Values estimated by a neural network for known or invented materials (not calculations):

a-Si–P–K–O (19.9 at.% Si, 10.9 at.% P, 1.3 at.% K and 67.8 at.% O) was studied in ML-r2SCAN+rVV10 (remark: a learned potential made the glass), where its formation energy equals -2.70 eV/atom.

Within ML-r2SCAN, Cu4 Mg2 Pd8 Pt24 Y1 in P6/mmm is found to have a resistivity at 300 K of 32.9 μΩ cm.

Ca6 O1 Pa1 Si2 in Fm-3m was studied in ML-r2SCAN, where its predicted band gap equals 0.00 eV.

Fe1 Pd6 Ta1(201) surface in P4/mmm was studied in ML-RPBE, where its adsorption energy of H by RPBE equals -0.45 eV.

Nb at the Zr position (Nb_Zr) in Ca1 O5 Zr2 in C2/c was studied in ML-r2SCAN with HSE06 band edges (remark: further charges may be stable), where its transition level above valence band (0/-1) equals 4.78 eV.

Within ML-HSE06, Na4SiHg2GeTe8 in I-42m is found to have a predicted band gap of 1.09 eV.

Within ML-r2SCAN+rVV10 with HSE06 band edges, Cd on S's site in MgCdS2 in P-4m2 (remark: further charges may be stable) is found to have a transition level above valence band (0/-1) of 3.20 eV.

Within an ML model of the study of adsorption in HSE06+D4 (starting from r2SCAN+rVV10's structures), Po3 S2 Sb2(0001) surface in R-3m is found to have an adsorption energy of H by HSE06+D4 of 0.69 eV.